Estimated by a model fitted to DFT

zinc-blende SiGe, single K interstitial and a vacant Si site on neighbouring sites, an ordered alloy by surrogate HSE06 -> fixed-charge binding energy for v_Si(-2) + K_i(+1) → v_Si–K_i(-1) 1.33 eV
3C-SiC (F-43m), O on Si's site next to interstitial Cl by estimated HSE06 -> binding energy with pair and constituents neutral 2.65 eV
germanium, K at an interstitial site next to the Ge vacancy by estimated HSE06 -> binding energy (positive if they attract) (v_Ge(-3) + K_i(+1) → v_Ge–K_i(-2)) 1.39 eV
alpha-Al2O3, F occupying one O site immediately neighbouring substitutional Nb on the Al site by estimated HSE06 -> complex binding energy, F_O(+1) + Nb_Al(-2) → F_O–Nb_Al(-1) 1.88 eV
Hf0.5Zr0.5O2 in hafnia's polar orthorhombic form, with Hf and Zr in alternate (001) planes, nearest-neighbour pair of Zr on the Hf sublattice and Mn occupying one Hf site by estimated HSE06 -> binding energy (Fermi level at mid-gap) 0.09 eV
BN (F-43m), single Li interstitial and Hf substituting for B side by side by surrogate HSE06 -> stabilization energy of the pair in Hf_B(-1) + Li_i(+1) → Hf_B–Li_i(0) 2.48 eV
silicon, nearest-neighbor pair of a Na_i interstitial and interstitial F by estimated HSE06 -> fixed-charge binding energy (q = 0) 0.82 eV
wurtzite ZnO, nearest-neighbour configuration of an extra H atom between lattice sites and the Re_Zn substitutional defect by ML-estimated HSE06 -> binding energy, neutral complex from neutral partners -0.23 eV
rutile GeO2, B on the Ge site paired with Zr on the Ge site by ML-predicted HSE06 -> fixed-charge binding energy (q = 0) 0.4 eV
bixbyite In2O3, Ga_In substitution next to a Sr_In substitution by estimated HSE06 -> binding energy of the complex formed via Ga_In(0) + Sr_In(+1) → Ga_In–Sr_In(+1) 0.57 eV
rock-salt MgO, Hf_Mg-N_O complex by estimated HSE06 -> pair binding energy at total charge -1 0.51 eV
C (Fd-3m), nearest-neighbor pair of an extra, interstitial chlorine atom and a chromium atom occupying a carbon site by ML-estimated HSE06 -> defect-pair binding energy for Cr_C(+1) + Cl_i(+1) → Cr_C–Cl_i(+2) 0.57 eV